Machine-learning estimates, not calculations

| Compound | Theory | Remark | Work of separation [J m-2] |
|---|---|---|---|
| cubic IrP3(100) with a tetragonal Ta2B(001) overlayer | ML-predicted r2SCAN+rVV10 | this method failed a lab check: work of separation | 4.33 |
| cubic CoSi(111) with a cubic MgPd(100) overlayer | ML-predicted r2SCAN+rVV10 | - | 3.37 |
| monoclinic Ni3Sn4(20-1) with an orthorhombic VB(001) overlayer | ML-predicted r2SCAN+rVV10 | - | 3.41 |
| hexagonal NbAu2(10-10) with a tetragonal Mo3B2(110) overlayer | ML-predicted r2SCAN+rVV10 | - | 5.67 |
| tetragonal BaNb4O6(001) with a cubic SrTl(110) overlayer | ML-predicted r2SCAN+rVV10 | - | 1.17 |
| Pm-3m YbIn(111) on P6/mmm HfB2(10-11) | ML-predicted r2SCAN+rVV10 | - | 2.73 |
| tetragonal Sn(110) with a cubic V(110) overlayer | ML-predicted r2SCAN+rVV10 | - | 2.85 |
| orthorhombic Cu3Al(100) with a cubic LuIr2(111) overlayer | ML-predicted r2SCAN+rVV10 | - | 3.93 |
| hexagonal BaAgSb(0001) with a cubic TaC(100) overlayer | ML-predicted r2SCAN+rVV10 | this method failed a lab check: work of separation | 0.57 |
| tetragonal Sr3Ti2O7(001) with a monoclinic AlNbO4(001) overlayer | ML-predicted r2SCAN+rVV10 | - | 0.97 |
| Fd-3m Ge(110) on R3m KNO3(11-20) | ML-predicted r2SCAN+rVV10 | - | 0.3 |
| orthorhombic La3TaO7(110) with a hexagonal Pt2Si3(0001) overlayer | ML-predicted r2SCAN+rVV10 | this method failed a lab check: work of separation | 1.89 |
| cubic Pt(111) with a tetragonal CuMnAs(001) overlayer | ML-predicted r2SCAN+rVV10 | - | 4.29 |
| cubic RbMnF3(100) with a tetragonal ZnSnAs2(100) overlayer | ML-predicted r2SCAN+rVV10 | - | 0.77 |
| orthorhombic FeAs2(101) with a cubic CoO(100) overlayer | ML-predicted r2SCAN+rVV10 | - | 1.1 |
| cubic InP(110) with a cubic SmRh(100) overlayer | ML-predicted r2SCAN+rVV10 | this method failed a lab check: work of separation | 2.83 |
| cubic ZnS(110) with a trigonal SiTe2(0001) overlayer | ML-predicted r2SCAN+rVV10 | this method failed a lab check: work of separation | 0.2 |
| tetragonal CuInSe2(101) with a TiSi2(001) (Cmcm) overlayer | ML-predicted r2SCAN+rVV10 | this method failed a lab check: work of separation | 1.34 |
| CuZn(110)–Si2N2O(010) (sinoite type) interface | ML-predicted r2SCAN+rVV10 | this method failed its lab check | 1.79 |
| Pmn21 Ag3PSe4(010) on P-3m1 MgBr2(0001) | ML-predicted r2SCAN+rVV10 | - | 0.21 |
| tetragonal HfGeO4(001) with a tetragonal NbP(001) overlayer | ML-predicted r2SCAN+rVV10 | this method failed a lab check: work of separation | 2.68 |
| tetragonal ScVO4(110) with a cubic Mo(110) overlayer | ML-predicted r2SCAN+rVV10 | this method failed a lab check: work of separation | 1.98 |
| Pm-3n Nb3Au(110) on P-6m2 TaN(11-20) | ML-predicted r2SCAN+rVV10 | - | 4.32 |
| trigonal ZrTe2(0001) with a cubic Au(111) overlayer | ML-predicted r2SCAN+rVV10 | - | 0.78 |